Surrogate-model predictions

| Compound | Theory | Remark | Work of separation W_sep [J m⁻²] |
|---|---|---|---|
| Fd-3m ZrMo2(100) on P-62m TaN(10-11) | ML-predicted r2SCAN+rVV10 | - | 4.25 |
| Pm-3m ScAl3(100) on Fm-3m LuS(100) | ML-predicted r2SCAN+rVV10 | - | 1.54 |
| Pnnm PtO2(010) with a Fm-3m NaI(100) overlayer | ML-predicted r2SCAN+rVV10 | - | 0.75 |
| Pnma PbBr2(001) with a C2/c Nb2O5(100) overlayer | ML-predicted r2SCAN+rVV10 | - | 0.38 |
| R-3m KLaO2(0001) with a P6_3/mmc BN(0001) overlayer | ML-predicted r2SCAN+rVV10 | - | 0.2 |
| P-1 Nb2Se9(001) with an Im-3 IrAs3(100) overlayer | ML-predicted r2SCAN+rVV10 | - | 1.07 |
| Pm-3m CsPbCl3(100) with a Pm-3m LaPd3(100) overlayer | ML-predicted r2SCAN+rVV10 | this method failed a lab check: work of separation | 1.26 |
| I-42d ZnSnAs2(110) with a Fm-3m Fe3Al(110) overlayer | ML-predicted r2SCAN+rVV10 | this method failed a lab check: work of separation | 2.12 |
| Pmmn Cu3Al(001) with a Fm-3m Ag(111) overlayer | ML-predicted r2SCAN+rVV10 | - | 2.39 |
| R-3 SbI3(10-11) with a Pmmn Cu3Sn(100) overlayer | ML-predicted r2SCAN+rVV10 | this method failed a lab check: work of separation | 0.74 |
| P4/mbm KAlF4(001) with an I4/m Ta4N5(001) overlayer | ML-predicted r2SCAN+rVV10 | this method failed a lab check: work of separation | 0.44 |
| I4_1/amd HfSiO4(101) with a P4/mmm CuAu(110) overlayer | ML-predicted r2SCAN+rVV10 | this method failed a lab check: work of separation | 1.21 |
| Cmcm ZrSi(001) on Pmc21 AlInN2(100) [wurtzite (11-20)] | ML-predicted r2SCAN+rVV10 | this method failed a lab check: work of separation | 2.32 |
| Pn-3m Ag2O(100) on P-3m1 Nd2O3(0001) | ML-predicted r2SCAN+rVV10 | - | 1.32 |
| P2_1/m PbTi3O7(100) with a Fm-3m CeO2(110) overlayer | ML-predicted r2SCAN+rVV10 | - | 1.49 |
| Fm-3m Th(100) with a Fm-3m Au(110) overlayer | ML-predicted r2SCAN+rVV10 | - | 3.61 |